Machine-learning estimates, not calculations

We ran estimated HSE06 hybrid DFT on phosphorus on the indium site adjacent to aluminum on the gallium site in InGaZnO<sub>4</sub> (P2/m, #10) (alloy in an ordered configuration) (remark: shallow levels aren't counted) and found that its (0/2+) thermodynamic transition level above the valence band edge is 2.79 eV.

We ran surrogate HSE06 hybrid DFT on a boron monovacancy adjacent to iron on the boron site in h-BN (P6<sub>3</sub>/mmc, #194) (remark: shallow levels aren't counted) and found that its (1-/0) thermodynamic transition level above the valence band edge is 2.2 eV.

We ran surrogate HSE06 hybrid DFT on copper on the gallium site adjacent to boron on the gallium site in monoclinic Ga<sub>2</sub>O<sub>3</sub> (remark: shallow levels aren't counted) and found that its (0/1+) thermodynamic transition level above the valence band edge is 0.76 eV.

When titanium on the molybdenum site adjacent to niobium on the molybdenum site in molybdenite (MoS<sub>2</sub>) (P6<sub>3</sub>/mmc, #194) is calculated with ML-estimated HSE06 hybrid DFT (remark: shallow levels aren't counted), the (3-/2-) thermodynamic transition level above the valence band edge is 1.14 eV.

We ran estimated HSE06 hybrid DFT on carbon at an interstitial site adjacent to aluminum on the magnesium site in rock-salt MgO (remark: shallow levels aren't counted) and found that its (1-/0) thermodynamic transition level above the valence band edge is 4.82 eV.

We ran ML-predicted HSE06 hybrid DFT on chlorine at an interstitial site adjacent to beryllium on the gallium site in alpha-GaN (remark: shallow levels aren't counted) and found that its (0/1+) thermodynamic transition level above the valence band edge is 0.13 eV.

We ran ML-HSE06 hybrid DFT on lanthanum on the zinc site adjacent to carbon on the tellurium site in sphalerite ZnTe (remark: shallow levels aren't counted) and found that its (1-/1+) thermodynamic transition level above the valence band edge is 0.11 eV.

When hydrogen at an interstitial site adjacent to chlorine at an interstitial site in anatase TiO<sub>2</sub> is calculated with ML-predicted HSE06 hybrid DFT (remark: shallow levels aren't counted), the (1+/2+) thermodynamic transition level above the valence band edge is 2.65 eV.

We ran surrogate HSE06 hybrid DFT on tungsten on the zirconium site adjacent to magnesium on the hafnium site in ordered Hf<sub>0.5</sub>Zr<sub>0.5</sub>O<sub>2</sub> (Pc, #7) (alloy in an ordered configuration) (remark: shallow levels aren't counted) and found that its (5-/3-) thermodynamic transition level above the valence band edge is 5.32 eV.

When beryllium at an interstitial site adjacent to boron on the carbon site in 4H-SiC is calculated with ML-predicted HSE06 hybrid DFT (remark: shallow levels aren't counted), the (1-/1+) thermodynamic transition level above the valence band edge is 2.81 eV.

When Mg on Al's site next to interstitial K in θ-Al2O3 (C2/m) is calculated with ML-estimated HSE06 hybrid DFT (remark: shallow levels aren't counted), the (0/1+) thermodynamic transition level above the valence band edge is 0.2 eV.

When hydrogen at an interstitial site adjacent to selenium on the sulfur site in cubic ZnS is calculated with surrogate HSE06 hybrid DFT (remark: shallow levels aren't counted), the (1-/1+) thermodynamic transition level above the valence band edge is 2.21 eV.